Estimates, from a fitted model

Columns: ML-estimated bandgap [eV]; ML-estimated average atomic volume [Å³ per atom]; ML-estimated thermal conductivity [W/(cm K)]
SrCu2Ge0.41Sn0.59Se4, 1.58 24 0.0066
Ba7Ti2Sb6Se9O11, 1.05 23 0.0081
VAs2O7, 2.41 12.8 0.0402
Sn0.28Te0.2Pb0.72Se0.8, 0.11 29 0.0096
SnS0.8O0.2, 1.17 24 0.0110
Mg0.16Ni0.84O, 3.90 9.2 0.137
CuI2, 1.48 32 0.0148
Sr2Ho0.02In0.98SbO6, 4.06 13.3 0.0310
Co0.88Ni0.12TiO3, 2.24 10.3 0.0341
In5AuSe8, 1.10 28 0.0127
Hf0.36Ti0.64Se2, 0.21 23 0.0282
Yb1.9Ce0.1S3, 1.93 23 0.0147
Rb2AgPO4, 3.61 17.9 0.0089
CsAsS2, 2.63 32 0.0098
B5.4Al0.6As, 3.04 9.9 0.374
OsAs2O6, 1.30 13.0 0.066
InSb0.14P0.86, 1.01 27 0.108
CeHS, 1.65 18.0 0.0303
Li0.5Zn0.45Ge1.5Ga0.55N3, 3.39 11.5 0.125
LiCr3(SeH3)2, 1.60 11.5 0.0304
Sb2Tl4CuBr12, 1.68 32 0.00334
BiSbGeO4, 2.82 15.9 0.0133
Ag2CdSn0.81Ge0.19S4, 1.89 24 0.0076
Mn3Sn2Sb2Te4Se4, 0.73 27 0.0076